ML estimates for materials that may not exist (not simulated directly)

Formula & Space group & Theory & Bulk modulus B$_0$ [GPa] \\
\hline
Co3Zn5 & P4/mmm & ML-r2SCAN & 134 \\
Pd$_5$Si$_2$F$_2$ & P2$_1$ & ML-r2SCAN & 105 \\
Li$_5$Ir$_4$Pb$_3$F$_{10}$ (lithium iridium lead fluoride) & Pmmm & ML-r2SCAN+rVV10 & 89 \\
Ca-V-In compound Ca$_2$VIn$_3$ & P6$_3$/mmc & ML-r2SCAN & 52 \\
GdO$_2$ (gadolinium oxide) & Pm & ML-r2SCAN & 143 \\
In$_7$AlSb$_8$ (indium aluminum antimonide) & F$\bar{4}$3m & ML-r2SCAN+rVV10 & 46.7 \\
Tc-Pd compound TcPd$_3$ & C2/m & ML-r2SCAN+rVV10 & 230 \\
Be$_2$SnGeP$_4$ & I$\bar{4}$2m & ML-r2SCAN & 84 \\